Q: What does ML-DFT (r2SCAN) give for In3Nb4(10-11) [R-3, #148]?
A: The work function Φ is 4.2 eV.

Q: What does ML-r²SCAN with HSE06's shift give for amorphous Sc22S22Te39Ag17 (remark: a learned potential made the glass; this method failed a lab check)?
A: The estimated Tauc gap is 1.1 eV.

Q: What does ML-DFT (r2SCAN) give for Mg3AsP [P3m1, #156]?
A: The bulk elastic modulus is 59 GPa.

Q: What does ML-DFT (r2SCAN) give for Ti3Mn2Co [P4/mmm, #123]?
A: The plasma energy is 4.1 eV.

Task: estimate the ML model of a dielectric-dependent hybrid + SOC result for the junction between β-Al0.25In0.25Ga1.5O3 and β-(AlxGa1−x)2O3 (x = 0.375) (substrate: β-Al0.75In0.5Ga0.75O3(010)) (remark: this method failed a lab check).
Answer: CBO (second layer relative to the first layer) 0.7 eV

Task: estimate the ML-DFT (r2SCAN) result for the HfMg–a-ZrO2 interface (remark: a learned potential made the glass).
Answer: unrelaxed work of separation 2.7 J m⁻²

Task: estimate the ML-DFT (r2SCAN) result for crystalline Pt3Ru on amorphous Al2O3 (remark: a learned potential made the glass; this method failed a lab check).
Answer: effective work function of the metal on the dielectric 5.5 eV

Q: What does ML-DFT (r2SCAN) give for VNi2(112) [Immm, #71]?
A: The surface formation energy is 2.6 J m⁻².